Estimates from a network trained on simulations for real and hypothetical materials:

Task: estimate the ML-r2SCAN+U result for MgTe6O13 [R-3].
Answer: specific heat c_v at 298 K 0.393 kJ/(kg K)

Task: estimate the ML-r2SCAN result for Ti8PtAu3 [Cmce].
Answer: reflectance (λ = 450 nm) 56.7 %

Task: estimate the ML-r2SCAN result for orthorhombic Si8Ir6Pt5Rh3 [Cmm2].
Answer: small-sphere absorption in water over the 700–1350 nm range 5.11 μm²/μm³

Task: estimate the ML-r2SCAN result for hexagonal Sr6Mg2Zn5Si8 [P-6].
Answer: mean acoustic wave velocity 3.57 km s⁻¹